Estimated by a model fitted to DFT

Q: What does ML-estimated HSE06 give for interstitial H next to interstitial Li in C (Fd-3m)?
A: The binding energy (positive if they attract) (between neutral defects) is 3.76 eV.

Q: What does surrogate HSE06 give for the fluorine–nitrogen complex (F_i–N_i) in m-HfO2?
A: The binding energy (positive if they attract) (F_i(0) + N_i(+2) → F_i–N_i(+2)) is 1.42 eV.

Task: estimate the ML-HSE06 result for the manganese–vacancy complex (Mn_Al–V_Al) in AlN.
Answer: binding energy (positive if they attract) (between neutral defects) 0.72 eV

Q: What does ML-HSE06 give for the titanium–nickel complex (Ti_Ga–Ni_i) in monoclinic Ga2O3?
A: The binding energy (positive if they attract) (Fermi level at the host's own trapped hole's level) is -0.86 eV.

Task: estimate the estimated HSE06 result for the arsenic–lithium complex (As_Si–Li_i) in α-quartz SiO2 (P3221, No. 154).
Answer: binding energy (positive if they attract) (As_Si(-1) + Li_i(-1) → As_Si–Li_i(-2)) 0.74 eV

Q: What does ML-HSE06 give for C on O's site next to K on Hf's site in HfZrO4 (Pc) (an ordered alloy)?
A: The binding energy (positive if they attract) (Fermi level at the conduction band's bottom) is -1.58 eV.

Task: estimate the ML-predicted HSE06 result for Hf on Mo's site next to interstitial Li in 2H-MoS2 (P63/mmc).
Answer: binding energy (positive if they attract) (Hf_Mo(-1) + Li_i(+1) → Hf_Mo–Li_i(0)) 0.49 eV

Q: What does estimated HSE06 give for the tin–vacancy complex (Sn_Ga–V_Sb) in GaSb?
A: The binding energy (positive if they attract) (Fermi level at the valence band's top) is 0.51 eV.